ML-r²SCAN predicts that the (021) surface of Li2Cr2TiS6 (C2/m) has an IP of 5.62 eV. ML-r²SCAN predicts that the (110) surface of MnS (F-43m) has an IP of 5.87 eV.